rhombohedral La8SbAs3Te4 (R-3m) / ML-r2SCAN+rVV10 / worst-axis resistivity scaling figure of merit ρ0 × λ 31.3 ×10⁻¹⁶ Ω m²
orthorhombic ZnLa3Si2 (Pnma) / ML-r2SCAN+rVV10 / worst-axis resistivity scaling figure of merit ρ0 × λ 110 ×10⁻¹⁶ Ω m²
In5Ta6Al (Immm) / ML-DFT-r2SCAN / worst-axis resistivity scaling figure of merit ρ0 × λ 25.2 ×10⁻¹⁶ Ω m²
orthorhombic PtHf2N (Cmcm) / ML-DFT-r2SCAN / worst-axis resistivity scaling figure of merit ρ0 × λ 25.5 ×10⁻¹⁶ Ω m²